Source of all values: a machine-learned model estimating the named method's output, not calculations or measurements. Some random noise has been added.

The entry for the F interstitial in the interfacial region of YTe/Si(111) (remark: an idealized interface) records the ML-r2SCAN segregation energy (final minus initial energy as the dopant leaves the semiconductor interior for the best interface site) as about -3.26 eV.
The value we adopt for the ML-HSE06 association energy (energy released on pairing, with all species neutral) of an added B atom on top of the layer adjacent to the Mo adatom in monolayer WSe2 is 2.3 eV.
For the Se_Si substitutional defect at the interface between TiIr and Si(001) (remark: an idealized interface), the ML-r2SCAN segregation energy is about -2.3 eV.
What does ML-HSE06 give for the neutral-pair binding energy of the 1NN complex of B at an interstitial site with Co substituting for Ti in SrTiO3 (I4/mcm)? 3.87 eV.
